{"formula": "Mo", "sg": "Im-3m", "case": "dilute Zn solute", "xc": "ML-DFT-r2SCAN", "enthalpy of dissolution of the solute from its elemental form [eV]": 0.47}
{"formula": "NH4KI2", "sg": "I41/amd", "case": "(1 0 0) surface plane", "xc": "ML-DFT-r2SCAN", "specific surface energy [J m-2]": 0.13}
{"formula": "WMoSe2S2", "sg": "P-6m2", "case": "N on S's site", "xc": "ML-r2SCAN+rVV10 with HSE06 band edges", "remark": "further charges may be stable", "acceptor ionization energy (0/1−) [eV]": 0.30}
{"formula": "GdTlTe2", "sg": "R-3m", "xc": "ML-r2SCAN+rVV10", "E_f [eV/atom]": -1.22}
{"formula": "P63/mmc C(0001) on I4/mcm CsN3(110)", "xc": "ML-r2SCAN+rVV10 with HSE06 band edges", "remark": "this method failed a lab check", "n-type Schottky barrier [eV]": 4.54}
{"formula": "Ga (010)/LiYF4 (101) (scheelite type) interface", "xc": "ML-r2SCAN+rVV10 with HSE06 band edges", "n-type Schottky barrier [eV]": 4.11}
{"formula": "AlSb (001) contacted by NbIr3", "xc": "ML-DFT-r2SCAN", "energy per unit interface area [J m-2]": 0.75}
{"formula": "Sn4OF6", "sg": "P212121", "case": "H interstitial (H_i)", "xc": "an ML model of the study of a defect (r2SCAN, against HSE06's band edges)", "remark": "further charges may be stable", "energy of formation of the defect with the Fermi energy at the gap centre, in the growth limit that favours it [eV]": 1.32}
{"formula": "Si2Sn4Se3S3O2", "sg": "Pnma", "case": "(0 0 1) surface plane", "xc": "ML-r2SCAN+rVV10", "ionization potential [eV]": 5.46}
{"formula": "Pd12TiY3", "sg": "P4/mmm", "case": "(1 1 4) surface plane", "xc": "ML-DFT-r2SCAN", "specific surface energy [J m-2]": 1.62}
{"formula": "Zr2Rh on AlP(001)", "xc": "ML-DFT-r2SCAN", "energy per unit interface area [J m-2]": -0.09}
{"formula": "Ta2Ca3O8", "sg": "I-4", "xc": "ML-DFT-r2SCAN", "E_f [eV/atom]": -3.28}
{"formula": "Mg4NiLu", "sg": "Cmcm", "xc": "ML-DFT-r2SCAN", "rigidity modulus [GPa]": 25.2}
{"formula": "interface of In0.1875Al0.6875Ga0.125N with AlN on Al0.6875Ga0.3125N(0001)", "xc": "ML-HSE06 + spin-orbit coupling", "remark": "this method failed a lab check", "conduction band offset Ec(AlN) − Ec(In0.1875Al0.6875Ga0.125N) [eV]": 1.28}
{"formula": "interface of InGaP (50% In) with MgSSe (18.75% Se) on GaAs(001)", "xc": "ML-HSE06 + spin-orbit coupling", "remark": "this method failed a lab check", "valence band offset Ev(In0.5Ga0.5P) − Ev(MgS0.8125Se0.1875) [eV]": 1.79}
{"formula": "Cu with Ca in solid solution (450 K)", "xc": "ML-DFT-r2SCAN", "grain boundary segregation free energy [eV]": -1.41}
{"formula": "InY3S6", "sg": "R3", "case": "(0001) surface plane", "xc": "ML-RPBE", "E_ads of NH3 (RPBE) [eV]": -0.88}
{"formula": "rhabdophane-type LaPO4", "case": "(0001) surface plane", "xc": "ML-DFT-r2SCAN", "specific surface energy [J m-2]": 0.92}
{"formula": "Be11TiAs2N6", "sg": "C2", "case": "interstitial Ti (Ti_i)", "xc": "ML-r2SCAN with HSE06 band edges", "remark": "further charges may be stable", "acceptor ionization energy (0/1−) [eV]": 1.53}
{"formula": "film of ThNi2 (10-10) on GaSb (110)", "xc": "ML-r2SCAN+rVV10", "remark": "this method failed a lab check", "ideal work of separation (W_sep) [J m-2]": 2.79}
{"formula": "KTa0.5Nb0.5O3/Ba0.5Pb0.5HfO3 on La0.5Bi0.5Ga0.75In0.25O3(001)", "xc": "an ML model of a dielectric-dependent hybrid + spin-orbit coupling", "remark": "this method failed a lab check", "valence band offset Ev(KTa0.5Nb0.5O3) − Ev(Ba0.5Pb0.5HfO3) [eV]": -0.81}
{"formula": "CoSc7Te7", "sg": "I4/m", "xc": "ML-vdW-DF3-opt2", "estimated band gap [eV]": 0.00}
{"formula": "NiGe2P3", "sg": "Imm2", "xc": "ML-DFT-r2SCAN", "rigidity modulus [GPa]": 51}
{"formula": "amorphous Si–Hf–O–N (34.7 at.% Si, 3 at.% Hf, 36.1 at.% O and 26.2 at.% N)", "xc": "ML-r2SCAN with HSE06's shift", "remark": "a learned potential made the glass; this method failed a lab check", "estimated optical gap E_opt from Tauc extrapolation [eV]": 4.47}